README: all listed values are machine-learned estimates of what the stated method would give and should not be cited as calculations or measurements. Some random noise has been added.

[ML-estimated HSE06] The binding energy of the complex (positive if bound) for neutral defects for Ru on W's site next to interstitial W in 2H-WS2 (P63/mmc) is 1.42 eV.
For a Ge–Si defect pair (Ge_B–Si_B) in h-boron nitride, the ML-estimated HSE06 Eb (neutral defects, isolated defects minus complex) is 1.7 eV.
Modelling W on B's site next to Zr on B's site in BN (F-43m) with ML-estimated HSE06, one finds that the complex binding energy for neutral defects (energy cost of separating the pair) is 0.07 eV.
Estimated E_b (neutral defects, positive if bound) for the (Va_O–Pd_i) defect complex in hexagonal lanthanum oxide (ML-estimated HSE06): 3.7 eV.
Property: pair binding energy (energy of the isolated neutral defects minus that of the neutral pair); system: a single Zr atom replacing W in the first coordination shell of an adsorbed Ti atom in single-layer WSe2; ML-estimated HSE06 value: 2.4 eV.
For Au on In's site next to Bi on O's site in bixbyite In2O3 (Ia-3), the ML-estimated HSE06 binding energy of the complex (neutral pair from neutral constituents, isolated defects minus complex) is 2.55 eV.
With ML-estimated HSE06, the binding energy (positive if they attract) (between neutral defects) for the Ag_i–C_In pair in CuAu-I ordered InGaAs2 (atomically ordered alloy) is about 0.69 eV.
ML-estimated HSE06 | Sb on Y's site next to interstitial Ru in cubic Y2O3 (Ia-3) | pair binding energy (positive if bound) for neutral defects | 1.95 eV
System: the Ga–C complex (Ga_Al–C_i) in rhombohedral perovskite LaAlO3; functional: ML-estimated HSE06; association energy (positive means attraction) for neutral pair from neutral constituents: 0.4 eV.
Q: What is the ML-estimated HSE06 binding energy (positive if they attract) (between neutral defects) for the Si$_\text{N}$–Si$_\text{N}$ pair in zinc blende boron nitride? A: about 2.26 eV.
For the binding energy (positive if they attract) (between neutral defects) of a Cu–Ni defect pair (Cu_{i}–Ni_{i}) in AlAs, ML-estimated HSE06 yields about 0.71 eV.
The ML-estimated HSE06 prediction for the binding energy of the complex for neutral defects (> 0 is attractive) of the Vac_S-C_i complex in 2H-WS2 (#194) is 2.95 eV.
